bilayer PbO by ML-r2SCAN+rVV10 (remark: this method failed a lab check) → reversible work of separation per unit interface area 0.352 J m-2
double-layer Pd2NS2 by ML-r2SCAN+rVV10 (remark: this method failed a lab check) → reversible work of separation per unit interface area 0.403 J m-2
bilayer HfSnTe4 by ML-r2SCAN+rVV10 (remark: this method failed a lab check) → reversible work of separation per unit interface area 0.328 J m-2
double-layer LuHBr2 by ML-r2SCAN+rVV10 (remark: this method failed a lab check) → reversible work of separation per unit interface area 0.217 J m-2
bilayer ZrSe5 by ML-r2SCAN+rVV10 (remark: this method failed a lab check) → reversible work of separation per unit interface area 0.275 J m-2
double-layer SiSbO3Cl by ML-r2SCAN+rVV10 (remark: this method failed a lab check) → reversible work of separation per unit interface area 0.297 J m-2
double-layer TaCoTe4 by ML-r2SCAN+rVV10 (remark: this method failed a lab check) → reversible work of separation per unit interface area 0.357 J m-2
double-layer MoMnClO6 by ML-r2SCAN+rVV10 (remark: this method failed a lab check) → reversible work of separation per unit interface area 0.310 J m-2
double-layer Nb3TeI7 by ML-r2SCAN+rVV10 (remark: this method failed a lab check) → reversible work of separation per unit interface area 0.259 J m-2
double-layer GeBi2Te4 by ML-r2SCAN+rVV10 (remark: this method failed a lab check) → reversible work of separation per unit interface area 0.314 J m-2
double-layer SrTeSe3 by ML-r2SCAN+rVV10 (remark: this method failed a lab check) → reversible work of separation per unit interface area 0.327 J m-2
double-layer CrZr2Se4 by ML-r2SCAN+rVV10 (remark: this method failed a lab check) → reversible work of separation per unit interface area 0.355 J m-2
double-layer TaRuS4 by ML-r2SCAN+rVV10 (remark: this method failed a lab check) → reversible work of separation per unit interface area 0.364 J m-2
double-layer Th3Te2 by ML-r2SCAN+rVV10 (remark: this method failed a lab check) → reversible work of separation per unit interface area 0.413 J m-2
double-layer ZrTeSe4 by ML-r2SCAN+rVV10 (remark: this method failed a lab check) → reversible work of separation per unit interface area 0.274 J m-2
bilayer HfNbS6 by ML-r2SCAN+rVV10 (remark: this method failed a lab check) → reversible work of separation per unit interface area 0.334 J m-2
double-layer WS2 by ML-r2SCAN+rVV10 (remark: this method failed a lab check) → reversible work of separation per unit interface area 0.344 J m-2
double-layer MnAsS3 by ML-r2SCAN+rVV10 (remark: this method failed a lab check) → reversible work of separation per unit interface area 0.275 J m-2
double-layer TaFe2S2 by ML-r2SCAN+rVV10 (remark: this method failed a lab check) → reversible work of separation per unit interface area 0.364 J m-2
double-layer Nb2PtS6 by ML-r2SCAN+rVV10 (remark: this method failed a lab check) → reversible work of separation per unit interface area 0.352 J m-2
double-layer NaSnTaO3F(OH) by ML-r2SCAN+rVV10 (remark: this method failed a lab check) → reversible work of separation per unit interface area 0.608 J m-2
bilayer OsTe2Cl2 (group 12) by ML-r2SCAN+rVV10 (remark: this method failed a lab check) → reversible work of separation per unit interface area 0.289 J m-2
double-layer HgCdAsBr by ML-r2SCAN+rVV10 (remark: this method failed a lab check) → reversible work of separation per unit interface area 0.356 J m-2
double-layer SnPHO3 by ML-r2SCAN+rVV10 (remark: this method failed a lab check) → reversible work of separation per unit interface area 0.320 J m-2
double-layer FeCoTe4 by ML-r2SCAN+rVV10 (remark: this method failed a lab check) → reversible work of separation per unit interface area 0.566 J m-2
bilayer Bi2S2Se by ML-r2SCAN+rVV10 (remark: this method failed a lab check) → reversible work of separation per unit interface area 0.280 J m-2
double-layer Pd2InS3 by ML-r2SCAN+rVV10 (remark: this method failed a lab check) → reversible work of separation per unit interface area 0.522 J m-2
double-layer ScPSe4 by ML-r2SCAN+rVV10 (remark: this method failed a lab check) → reversible work of separation per unit interface area 0.249 J m-2
double-layer CoNiS4 by ML-r2SCAN+rVV10 (remark: this method failed a lab check) → reversible work of separation per unit interface area 0.791 J m-2
bilayer NiS2 by ML-r2SCAN+rVV10 (remark: this method failed a lab check) → reversible work of separation per unit interface area 0.448 J m-2
double-layer PtPHO3 by ML-r2SCAN+rVV10 (remark: this method failed a lab check) → reversible work of separation per unit interface area 0.386 J m-2
double-layer Ta2NiS4 by ML-r2SCAN+rVV10 (remark: this method failed a lab check) → reversible work of separation per unit interface area 0.380 J m-2